# Neural-network predictions

Compound, Space group, System, Functional, Result
trigonal NiRhSn₂, P3̄m1, (0001)-oriented surface, ML-RPBE, DFT (RPBE) adsorption energy for O* 0.88 eV
orthorhombic Ba₂Sr₃Mg₃, Immm, (001)-oriented surface, an ML model of the study of adsorption in HSE06+D4 (starting from r²SCAN's structures), "H* adsorption energy ΔE_ads (hybrid DFT, HSE06+D4) -0.75 eV"
tetragonal GdScSb, P4̄m2, (112)-oriented surface, ML-RPBE, *OOH adsorption energy ΔE from RPBE 1.45 eV
tetragonal La₃Cu₂, P4/mbm, (001)-oriented surface, an ML model of the study of adsorption in HSE06+D4 (starting from r²SCAN's structures), "O* adsorption energy ΔE_ads (hybrid DFT, HSE06+D4) -3.23 eV"
Dy6MgSc2HfS14, Pm, (001) surface, ML-RPBE, DFT (RPBE) adsorption energy for O* -1.32 eV
Sr3Sm6Fe5Co3Te4S15, P21/m, (10-1) surface, ML-RPBE, *CO adsorption energy ΔE from RPBE -0.67 eV
hexagonal Pd₃GaSb, P6̄m2, (0001)-oriented surface, ML-RPBE, *HCOO adsorption energy ΔE from RPBE -0.61 eV
triclinic Mg₂Be₈GeSb₂P₆, P1̄, (100)-oriented surface, an ML model of the study of adsorption in HSE06 (starting from r²SCAN's structures), S adsorption energy (HSE06) -0.82 eV
6H-perovskite Ba₃ZnRu₂O₉, -, (0001)-oriented surface, ML-RPBE, DFT (RPBE) adsorption energy for H* -0.81 eV
Tb2MgPt2Tl2, Cmmm, (010) surface, ML-RPBE, DFT (RPBE) adsorption energy for H* -0.06 eV
Cu7Pt, Fm-3m, (110) surface, ML-RPBE, DFT (RPBE) adsorption energy for N* 1.01 eV
monoclinic ZnCo₆Ge₃, P2₁/m, (100)-oriented surface, an ML model of the study of adsorption in HSE06 (starting from r²SCAN+rVV10's structures), S adsorption energy (HSE06) -1.74 eV
orthorhombic Al₃FeSi₃₉Mo₃₅, Cmmm, (110)-oriented surface, ML-r2SCAN, carbon adsorption energy calculated with the r²SCAN functional 2.00 eV
cubic Sc₃Te₄, I4̄3m, (100)-oriented surface, ML-RPBE, DFT (RPBE) adsorption energy for O* -1.73 eV
ScAsSe3, R3m, (11-20) surface, "ML-BEEF-vdW, on RPBE's structures", BEEF-vdW hydrogen adsorption energy E_ads 0.37 eV
monoclinic Ba₂N₂At, C2/c, (010)-oriented surface, an ML model of the study of adsorption in HSE06+D4 (starting from r²SCAN's structures), "H* adsorption energy ΔE_ads (hybrid DFT, HSE06+D4) -0.32 eV"